Task: estimate the ML-r²SCAN result for Y2Ta3TiC2Se in F-43m.
Answer: ω_p 2.57 eV

Task: estimate the ML-r2SCAN+rVV10 result for amorphous Ta75As25 oxide (remark: a learned potential made the glass).
Answer: energy of formation from the elements -2.68 eV per atom

Q: What does ML-r2SCAN with HSE06 band edges give for a tantalum carbide/β-Ga2O3(001) Schottky junction (remark: this method failed a lab check)?
A: The Schottky barrier Φ_n is 0.00 eV.

Task: estimate the ML-r²SCAN result for ZnP2O6 in C2/c (at 300 K).
Answer: monoisotopic lattice thermal conductivity 3.9 W/(m K)

Q: What does ML-HSE06 + spin-orbit coupling give for the In0.75Ga0.25As0.75Sb0.25/gallium antimonide heterojunction (substrate: AlAs0.375Sb0.625(001)) (remark: this method failed a lab check)?
A: The valence band offset E_v(first layer) − E_v(second layer) is -0.41 eV.

Q: What does ML-r2SCAN+U+rVV10 give for BrCl5Tl2V in Imm2?
A: The average electron effective mass is 2.62 mₑ.

Task: estimate the ML-r²SCAN result for F7KMgZr in P1.
Answer: average electron effective mass 22.9 mₑ

Task: estimate the ML-r2SCAN+rVV10 with HSE06 band edges result for 1L-GeS in contact with tantalum(111) (remark: this method failed a lab check).
Answer: Schottky barrier Φ_n 1.27 eV

Task: estimate the ML-r2SCAN+rVV10 result for Rh(001) on PbF2(110) (fluorite structure) (remark: this method failed a lab check).
Answer: work of separation 0.88 J/m2

Q: What does ML-r²SCAN give for Bi2Mg4N(101) in I4/mmm?
A: The E_surf is 0.56 J/m2.

Q: What does ML-r2SCAN+rVV10 give for BeNa3Se2Te in P21/c?
A: The bulk modulus is 26.6 GPa.

Task: estimate the ML-HSE06 + spin-orbit coupling result for In0.1875Al0.8125As0.0625P0.9375/GaAs on GaAs(110) (remark: this method failed a lab check).
Answer: valence band offset E_v(first layer) − E_v(second layer) -0.83 eV